Machine-learning estimates, not calculations

When Si on Te's site next to interstitial Cu in ZnTe (F-43m) is calculated with ML-hybrid DFT (HSE06) (remark: shallow levels aren't counted), the (+1/-1) thermodynamic transition level above the valence band edge is 0.36 eV.
When substitutional vanadium adjacent to the manganese interstitial in diamond cubic silicon is calculated with estimated hybrid DFT (HSE06), the pairing energy (Fermi energy at mid-gap, positive if bound) is 1.15 eV.
We ran surrogate hybrid DFT (HSE06) on C(Ga)–N(As) in ZB gallium arsenide (remark: shallow levels aren't counted) and found that its (0/-1) thermodynamic transition level above the valence band edge is 0.98 eV.
When As(Si)–Cd(Si) in tetragonal hafnium silicate (HfSiO4) (I41/amd) is calculated with ML-estimated hybrid DFT (HSE06), the pairing energy (Fermi energy at mid-gap, positive if bound) is 0.73 eV.
When Na(B)–Ta(B) in cubic boron nitride (BN) (F-43m) is calculated with surrogate hybrid DFT (HSE06) (remark: shallow levels aren't counted), the (0/-1) thermodynamic transition level above the valence band edge is 4.45 eV.
We ran estimated hybrid DFT (HSE06) on Si(Zr)–Zn(Zr) in monoclinic zirconia (P21/c) and found that its pairing energy (Si(Zr)^0 + Zn(Zr)^0 -> (Si(Zr)–Zn(Zr))^0, positive if bound) is 1.01 eV.
When Y(In)–O(i) in zincblende indium phosphide (F-43m) is calculated with ML-estimated hybrid DFT (HSE06), the pairing energy (Fermi energy at mid-gap, positive if bound) is 0.32 eV.
When nitrogen diffusing interstitially in 3C-silicon carbide (charge state -1) is calculated with ML-DFT (r2SCAN), the migration barrier is 2.2 eV.